# Neural-network predictions for known or invented materials (not simulated directly)

Calculations on a (11-26)-oriented ordered CdTe0.8Se0.2 surface (R3m, rhombohedral) with ML-r2SCAN+rVV10 yield a surface energy per unit area of 0.5 J m-2.

With ML-r2SCAN, we obtain for a (010)-oriented C16H19IO3S surface (P-1, triclinic) a surface energy per unit area of 0.0 J m-2.

Calculations on the (211) surface of Ba2CaO2F2 (I4/mmm) with ML-r2SCAN yield a surface energy per unit area of 0.6 J m-2.

With ML-r2SCAN, we obtain for a (11-20)-oriented In2(TeO3)3 surface (P63/m, hexagonal) a surface energy per unit area of 0.5 J m-2.